Learned estimates of DFT results (not simulated directly):

BeMo2TaZn2Zr4 [#164] by ML-DFT (r2SCAN) => shear modulus 49 GPa
Au3Rh4 [#166] by ML-DFT-PBEsol => shear modulus 70 GPa